These calculated values have been blurred a little, so none is exact

crystal & space group & case & method & remark & result \\
\hline
CuAu-I ordered InGaAs2 & - & substitutional Si on the Ga sublattice paired with a H_i interstitial, an ordered alloy & approximate HSE06 & Si_Ga–H_i(+2) can rearrange into a lower defect & fixed-charge binding energy (q = +2) -0.16 eV \\
HfSiO4 & I41/amd & Hf vacancy beside Si at a Hf site & approximate HSE06 & - & position of the -1/-2 level above the VBM 1.59 eV \\
corundum (Al2O3) & - & Ti on the Al sublattice and an extra H atom between lattice sites side by side & approximate HSE06 & - & fixed-charge binding energy (q = 0) 1.69 eV \\
3C-SiC & F-43m & O on the C sublattice directly beside the Al_Si substitutional defect & approximate HSE06 & - & binding energy for E_F pinned at mid-gap 1.78 eV \\
beta-Si3N4 & P63/m & interstitial O & approximate HSE06 & the host may rearrange around O_i(-2) & 0/-2 level, VBM-referenced 2.44 eV \\
hexagonal La2O3 & - & 1NN complex of the Ge-on-La substitution with one O atom in an interstitial position & approximate HSE06 & - & energy released by the reaction Ge_La(+1) + O_i(+1) → Ge_La–O_i(+2) 0.01 eV \\
HfO2 & Pca21 & nearest-neighbor pair of Ti substituting for Hf and a N atom occupying an O site & approximate HSE06 & the host may rearrange around N_O–Ti_Hf(+5); the host may rearrange around N_O(+5); N_O(+5) may not be converged & binding energy of the complex formed via N_O(+5) + Ti_Hf(0) → N_O–Ti_Hf(+5) 1.85 eV \\
tetragonal SrTiO3 & I4/mcm & oxygen vacancy beside a Fe_Ti substitution & approximate HSE06 & sensitive to the host's soft mode; the perfect host can distort, which the reference lacks & binding energy associated with Fe_Ti(-2) + v_O(+2) → Fe_Ti–v_O(0) -0.02 eV \\
fluorite-type NiSi2 & - & Re_Ni bound to a nearest-neighbour Ni vacancy & approximate r2SCAN & The final single points moved r2SCAN's barrier by +0.30 eV, so it depends on the k-points, or on which electronic state a run finds; In r2SCAN the search met a form with two or more host atoms on other elements' sites, 2.6 eV under the path's top; The r2SCAN search in 96 sites also met a path whose top is at only about 2.8 eV & long-range migration barrier (in all three dimensions) 4.59 eV \\
ZnS & F-43m & +1 state of As_i, zinc-blende & approximate r2SCAN & - & diffusion barrier (in all three dimensions) 0.81 eV \\
bixbyite In2O3 & - & nearest-neighbour configuration of C occupying one O site and a single Si atom replacing In & approximate HSE06 & C_O–Si_In(+3) has rearranged away from the named sites & neutral binding energy 1.18 eV \\
diamond cubic Si & Fd-3m & C_Si-H_i complex & approximate HSE06 & - & transition level above valence band (0/-1) 1 eV \\
Hf0.5Zr0.5O2 in hafnia's polar orthorhombic form, with Hf and Zr in alternate (001) planes & - & complex of Ga replacing a Hf atom and Ta at a Hf site & approximate HSE06 & the host may rearrange around Ga_Hf–Ta_Hf(+2); the host may rearrange around Ga_Hf(+1) & equilibrium binding energy at the host's own trapped hole's level -0.03 eV \\
monoclinic ZrO2 & P21/c & complex of substitutional scandium on the zirconium sublattice and a missing oxygen atom & approximate HSE06 & - & thermodynamic +2/+1 level above the valence band 0.86 eV \\
Si2N2O & Cmc21 & vacancy on the O sublattice paired with B substituting for Si at nearest-neighbour distance & approximate HSE06 & - & transition level below conduction band (+1/0) 3.55 eV \\
alpha-quartz SiO2 & P3221 & V_O vacancy beside a F atom occupying an O site & approximate HSE06 & - & pair binding energy for a Fermi level at mid-gap 0.11 eV \\
MgO & Fm-3m & first-neighbour pair formed by Sc on the Mg sublattice and F on the O sublattice & approximate HSE06 & - & binding energy (positive if they attract) (F_O(+1) + Sc_Mg(+1) → F_O–Sc_Mg(+2)) -0.41 eV \\
CaF2 & - & Ar in interstitial configuration, q = 0, fluorite-type & approximate r2SCAN & - & migration barrier (in all three dimensions) 1.27 eV \\
2H-AlN & - & O replacing a N atom beside Ca at an Al site & approximate HSE06 & - & energy of the +1/0 transition above the valence band top 0.8 eV \\
GeO2 & P42/mnm & migration of interstitial hafnium, rutile, charge +4 & approximate r2SCAN & In r2SCAN a form with the displaced host atom further from the guest, or the host further rearranged, lies up to 0.7 eV below the lowest compact form & rate-limiting migration barrier (along [0 0 1]) 1.98 eV \\
ZnTe & F-43m & Ge on interstitial sites, q = +2, zinc-blende & approximate r2SCAN & - & hopping barrier for long-range diffusion (in all three dimensions) 1.42 eV \\
cubic Y2O3 & Ia-3 & nearest-neighbor pair of Zr on the Y site and Ge on the Y site & approximate HSE06 & some electrons of Ge_Y(-2) may be the host's own & binding energy for Ge_Y(-2) + Zr_Y(0) → Ge_Y–Zr_Y(-2) 0.7 eV \\
cubic BN & - & V_B vacancy & approximate HSE06 & - & +1/0 thermodynamic level below the CBM 5.7 eV \\
wurtzite GaN & - & nearest-neighbour configuration of the C-on-N substitution and Al at a site normally held by Ga & approximate HSE06 & - & binding energy (positive if they attract) (Al_Ga(0) + C_N(-1) → Al_Ga–C_N(-1)) -0.24 eV \\